| Formula | Space group | System | Method | Remark | Result |
|---|---|---|---|---|---|
| CaSi4C4 | R-3m | - | ML-r2SCAN meta-GGA | - | bulk modulus 179 GPa |
| Ru4SiC2 | Cmcm | - | ML-r2SCAN meta-GGA | - | ε″ (interband, 0.5 eV) 61 |
| InSe | R3m | V_{Se}[0], under selenium-rich conditions | ML-r²SCAN+rVV10 | - | unrelaxed E_form 3.06 eV |
| Sr₅CrCd₂O₆ | Immm | - | ML-r2SCAN meta-GGA | - | optical absorption per unit volume of a small spherical particle in water between 700 and 1350 nm 6.27 μm²/μm³ |
| a-Y₀.₃₈Si₀.₃₅Zr₀.₂₇O₁.₂₁N₀.₄ | - | - | ML-r²SCAN+rVV10 | a learned potential made the glass | average cation CN 5.50 |
| Pnma SrHfO3(010) on Fddd Sc2Te3(001) | - | - | ML-r²SCAN+rVV10 with HSE06 band edges | - | conduction band offset ΔEc (positive if lower in the substrate) 1.94 eV |
| ScMg₂Bi | P4/mmm | - | ML-r2SCAN meta-GGA | - | ratio of bulk to shear moduli (K/G) 2.52 |
| YAgBi2 | P4/nmm | - | ML-r²SCAN+rVV10 | - | largest principal value of ωp 5.38 eV |